Estimates for ideal, clean interfaces

* film of YPd3(100) on Ni3N(0001): ML-predicted r²SCAN+rVV10 interfacial work of separation 3.62 J/m^2
* film of Ta5B6(010) on Ca2V2O7(101): ML-predicted r²SCAN+rVV10 (remark: this method failed a lab check: work of separation) interfacial work of separation 1.1 J/m^2
* film of TaP(101) on Ba2TiSi2O8(110): ML-predicted r²SCAN+rVV10 (remark: this method failed a lab check: work of separation) interfacial work of separation 1.59 J/m^2
* Pm-3m MgPd(110) on Fm-3m LaTe(100): ML-predicted r²SCAN+rVV10 interfacial work of separation 1.48 J/m^2
* W2C(101) covered by Pd(001): ML-predicted r²SCAN+rVV10 (remark: this method has passed no lab check, and failed one on pairs that react) interfacial work of separation 4.35 J/m^2
* Cmcm Fe3Al2Si4(010) on I4/mmm NbPd3(101): ML-predicted r²SCAN+rVV10 interfacial work of separation 4.44 J/m^2
* film of Ti5Al2C3(0001) on Ba2NF(0001): ML-predicted r²SCAN+rVV10 (remark: this method failed a lab check: work of separation) interfacial work of separation 1.55 J/m^2
* Cmcm NbB(010) on Cmmm Nb5B6(010): ML-predicted r²SCAN+rVV10 interfacial work of separation 7.41 J/m^2
* O-terminated PdCoO2(0001) covered by K(110): ML-predicted r²SCAN+rVV10 (remark: this method has passed no lab check, and failed one on pairs that react) interfacial work of separation 2.74 J/m^2
* film of RuO2(100) on Ag3PS4(100): ML-predicted r²SCAN+rVV10 (remark: this method failed a lab check: work of separation) interfacial work of separation 0.74 J/m^2
* BeO(11−20) covered by Be(0001): ML-predicted r²SCAN+rVV10 (remark: this method failed a lab check: a work of adhesion's change between two substrates) interfacial work of separation 0.57 J/m^2
* film of Ti5Te4(110) on MgB7(011): ML-predicted r²SCAN+rVV10 (remark: this method failed a lab check: work of separation) interfacial work of separation 1.58 J/m^2
* film of RhTe(10-11) on NdAlO3(10-14): ML-predicted r²SCAN+rVV10 (remark: this method failed a lab check: work of separation) interfacial work of separation 0.85 J/m^2
* Ir(001) on YTaO4(010) (M′-fergusonite structure): ML-predicted r²SCAN+rVV10 (remark: this method failed a lab check: a work of adhesion's change between two substrates) interfacial work of separation 1.15 J/m^2
* Cmc21 WP2(111) on P63/m Si3N4(10-10): ML-predicted r²SCAN+rVV10 (remark: this method failed a lab check: work of separation) interfacial work of separation 2.24 J/m^2
* P-3m1 TiSe2(0001) on Fm-3m YSe(100): ML-predicted r²SCAN+rVV10 interfacial work of separation 1.37 J/m^2